Calculated results with some random noise added

| crystal | space group | system | method | remark | result |
|---|---|---|---|---|---|
| monoclinic zirconia | - | complex formed by substitutional niobium on the zirconium site and substitutional lanthanum on the zirconium site (NbZr–LaZr) | approximate HSE06 | the host may rearrange around La_Zr–Nb_Zr(+2); the host may rearrange around La_Zr(+1) | pair binding energy for (La_{Zr}–Nb_{Zr})[2+] from La_{Zr}[+] + Nb_{Zr}[+] (isolated defects minus complex) 0.28 eV |
| zincblende zinc selenide | - | cobalt hopping between interstitial positions, q = +1, unpaired electrons: 2 | approximate r2SCAN | - | migration barrier for 3D diffusion 0.18 eV |
| monoclinic gallium oxide | - | complex formed by substitutional chlorine on the oxygen site and substitutional beryllium on the gallium site (ClO–BeGa) | approximate HSE06 | - | (2+/+) defect level above the top of the valence band 0.14 eV |
| ordered Hf0.5Zr0.5O2 | Pc, monoclinic | complex formed by substitutional yttrium on the zirconium site and substitutional yttrium on the zirconium site (YZr–YZr), atomically ordered alloy | approximate HSE06 | the host may rearrange around Y_Zr–Y_Zr(+1); the host may rearrange around Y_Zr(+1) | pair binding energy for (Y_{Zr}–Y_{Zr})[+] from Y_{Zr}[0] + Y_{Zr}[+] (isolated defects minus complex) 0.88 eV |
| wurtzite gallium nitride | P63mc, hexagonal | complex formed by substitutional phosphorus on the nitrogen site and substitutional carbon on the gallium site (PN–CGa) | approximate HSE06 | C_Ga–P_N(+5) may not be converged; C_Ga–P_N can rearrange into a lower defect | pair binding energy for (C_{Ga}–P_{N})[5+] from C_{Ga}[2+] + P_{N}[+] + 2 h⁺ (isolated defects minus complex) 3.28 eV |
| zincblende gallium arsenide | - | phosphorus–vacancy pair moving on the arsenic sublattice, q = +1 | approximate r2SCAN | - | migration barrier for 3D diffusion 2.91 eV |
| zincblende indium phosphide | F-43m, cubic | complex formed by a phosphorus-on-indium antisite and a phosphorus-on-indium antisite (PIn–PIn) | approximate HSE06 | at or just beyond a band edge in HSE06 | (3+/2+) defect level above the top of the valence band 0.11 eV |
| diamond-cubic germanium | Fd-3m, cubic | complex formed by a bismuth substitutional and an arsenic substitutional (BiGe–AsGe) | approximate HSE06 | - | pair binding energy for (As_{Ge}–Bi_{Ge})[0] from As_{Ge}[+] + Bi_{Ge}[+] + 2 e⁻ (isolated defects minus complex) 0.38 eV |
| β-silicon nitride | - | complex formed by a silicon-on-nitrogen antisite and substitutional magnesium on the silicon site (SiN–MgSi) | approximate HSE06 | - | (+/0) defect level above the top of the valence band 3.27 eV |
| alpha-Al2O3 | R-3c | Hf on Al's site next to a vacancy of Al | approximate HSE06 | - | (2-/3-) defect level above the top of the valence band 8.16 eV |
| 2H-tungsten diselenide | - | selenium divacancy (VSe–VSe) | approximate HSE06 | - | pair binding energy for (V_{Se}–V_{Se})[-] from V_{Se}[-] + V_{Se}[0] (isolated defects minus complex) 0.8 eV |
| Si2N2O | Cmc21 | Al on Si's site next to interstitial H | approximate HSE06 | - | (+/0) defect level above the top of the valence band 0.46 eV |
| TiC | Fm-3m | Si migration by the vacancy mechanism, rock-salt, on Ti's site, paired with a vacancy of Ti | approximate r2SCAN | The C atoms round a vacancy of Ti can bond to each other in many ways, of which a search meets only some | migration barrier for 3D diffusion 5.47 eV |
| cubic Y2O3 | Ia-3 | Hf on Y's site next to a vacancy of O | approximate HSE06 | - | pair binding energy for (Hf_{Y}–V_{O})[+] from Hf_{Y}[+] + V_{O}[0] (isolated defects minus complex) 0.17 eV |
| wurtzite aluminum nitride | - | complex formed by substitutional oxygen on the nitrogen site and substitutional germanium on the aluminum site (ON–GeAl) | approximate HSE06 | - | pair binding energy for neutral pair from neutral constituents (isolated defects minus complex) 2.75 eV |
| hexagonal lanthanum oxide | - | complex formed by an oxygen vacancy and substitutional nitrogen on the oxygen site (VO–NO) | approximate HSE06 | a level of N_O–v_O may be missing | pair binding energy for (N_{O}–V_{O})[0] from N_{O}[-] + V_{O}[+] (isolated defects minus complex) 0.64 eV |